Surrogate-model predictions

Formula; Theory; Remark; Result
ScB2 (10-11)/NdPt2 (110); surrogate r2SCAN+rVV10; -; work of separation per unit area 3.18 J/m^2
CdP2 (100)/Ca3Ti2O7 (100); surrogate r2SCAN+rVV10; -; work of separation per unit area 0.77 J/m^2
Ba(110) on B-ended ScB2(0001) (aluminium diboride structure); surrogate r2SCAN+rVV10; this method has passed no lab check, and failed one on pairs that react; interface separation energy 3.11 J/m^2
I4/mcm Ta2B(101) on Pm-3m CsPbF3(100); surrogate r2SCAN+rVV10; this method failed a lab check: work of separation; work of separation per unit area 1.99 J/m^2
Sb2Te (0001)/RbNdO2 (0001); surrogate r2SCAN+rVV10; this method failed a lab check: work of separation; work of separation per unit area 0.33 J/m^2
zinc blende-type SiC (110)/Ti (0001) interface; surrogate r2SCAN+rVV10; this method failed its lab check; interface separation energy 4.68 J/m^2
Li3As (10-10)/ZnGa2S4 (100); surrogate r2SCAN+rVV10; -; work of separation per unit area 0.4 J/m^2
V(110) on CoSi2(110) (fluorite structure); surrogate r2SCAN+rVV10; this method has passed no lab check, and failed one on pairs that react; interface separation energy 4.64 J/m^2
NaN3 (01-12)/Pb2OClF (010); surrogate r2SCAN+rVV10; -; work of separation per unit area 0.27 J/m^2
Cu (100)/Pt (110); surrogate r2SCAN+rVV10; -; work of separation per unit area 3.83 J/m^2
F-43m InP(111)A on R-3m RbLuSe2(0001); surrogate r2SCAN+rVV10; -; work of separation per unit area 0.31 J/m^2
P63/m Nb3S4(10-10) on Pm-3m CsPbF3(110); surrogate r2SCAN+rVV10; this method failed a lab check: work of separation; work of separation per unit area 0.83 J/m^2